At the ML-HSE06 level, SrMg$_3$Si$_4$O$_{12}$ (space group C2, monoclinic) shows a high-frequency dielectric constant ε$_∞$ of 2.71.

According to ML-r2SCAN, Y4PdAl12 (space group Im-3m) has a compression modulus of 88 GPa.

At the ML-r2SCAN level, Ta$_4$Hg$_2$As$_2$O$_{15}$ (space group P-1, triclinic) shows an effective mass of a hole (m*$_h$) of 3.9 m0.

According to ML-r2SCAN+rVV10, C$_{16}$H$_{26}$TeO$_2$S$_4$ (space group P-1, triclinic) has a predicted band gap E$_g$ of 2.25 eV.

According to ML-r2SCAN+U, Tm2NiO4 (space group P42/ncm) (remark: without LO-TO splitting) has a highest optical phonon frequency at Γ of 700 cm-1.

At the ML-r2SCAN+rVV10 level, Sr$_3$SiO(010) grown on MgTiO$_3$(10-14) (remark: this method failed a lab check) shows a work of separation of 1.26 J/m².

At the ML model of a dielectric-dependent hybrid + spin-orbit coupling level, the CaSnO$_3$–LaInO$_3$ heterointerface grown on CaHf$_{0.75}$Ge$_{0.25}$O$_3$(001) (remark: this method failed a lab check) shows a conduction band step from CaSnO$_3$ to LaInO$_3$ of 0.97 eV.

At the ML-HSE06 on a learned potential's paths level, S vacancy diffusion in indium sulfide (space group Pnma, orthorhombic) (ion charge: -2, path: the easiest) shows a migration energy ΔE$_m$ of 0.86 eV.

At the ML-r2SCAN level, a (112) slab of Fe$_5$N (space group Pmma, orthorhombic) shows an electron work function of 4.70 eV.

At the ML-HSE06 level, silver ditungstate (space group C2/m, monoclinic) shows a predicted band gap E$_g$ of 3.30 eV.

According to ML-r2SCAN and HSE06, GaCrO3 (space group R32) has a high-frequency dielectric constant ε$_∞$ of 4.41.

According to ML-r2SCAN+rVV10, Sc$_6$Bi$_5$AsSe$_7$S$_5$ (space group Pmmm, orthorhombic) has a compression modulus of 54 GPa.

At the ML-r2SCAN+rVV10 with HSE06 band edges level, Pbcn Rh2S3(100) on Fm-3m BaF2(111) shows a valence band step from BaF$_2$ to Rh$_2$S$_3$ of 4.48 eV.

According to ML-r2SCAN, the (010) surface of ScAlBr6 (space group P-1) has an ionization potential (IP) of 7.51 eV.

At the ML-r2SCAN level, a-B$_{14}$Nb$_{86}$ (remark: a learned potential made the glass; the modulus is about 15% above a fully relaxed glass's) shows an elastic modulus (E) of 125 GPa.

According to ML-r2SCAN, a film of RuO$_2$ on CdSe(0001) has an interface energy E$_{int}$ of 0.31 J/m².